# Estimates from a network trained on simulations (not simulated directly)

Formula & Symmetry & Theory & Bulk modulus divided by modulus of rigidity \\
\hline
ZnTiNa2Se2S2 & Amm2, No. 38 & ML-r²SCAN & 2.47 \\
Au2SrGe2 & P4/nmm, No. 129 & ML-r²SCAN & 3.53 \\
BaCaFe2F10 & I4/mmm & ML-r²SCAN & 2.12 \\
Ir2CoPt8 & C2/m, No. 12 & ML-r²SCAN & 2.64 \\
Sr6ScCoB6O18 & R-3, No. 148 & ML-r²SCAN & 1.81 \\
NbLa3O7 & Cmcm, No. 63 & ML-r²SCAN & 1.94 \\
molybdenum triselenide (MoSe3) & P2_1/c, No. 14 & ML-r²SCAN & 1.66 \\
BiPtZn & P6/mmm, No. 191 & ML-r²SCAN & 4.22 \\
Rh4Sb & I4/m, No. 87 & ML-r²SCAN & 2.60 \\
C6H6AgNO3Te & P2_1/c, No. 14 & ML-r²SCAN+rVV10 & 2.60 \\
TiYbLaO5 & I4/mmm, No. 139 & ML-r²SCAN & 2.41 \\
NiMn3P6Np2O24 & P1, No. 1 & ML-r²SCAN+U & 3.12 \\
Cr4Pr2BaS6O4 & P4_2/mmc, No. 131 & ML-r²SCAN+rVV10 & 1.91 \\
RhNi4ZnMn2 & P-4, No. 81 & ML-r²SCAN & 2.23 \\
LaSnBa2S4 & P2/m, No. 10 & ML-r²SCAN+rVV10 & 2.08 \\
As16Se3 & R-3m, No. 166 & ML-r²SCAN+rVV10 & 1.48 \\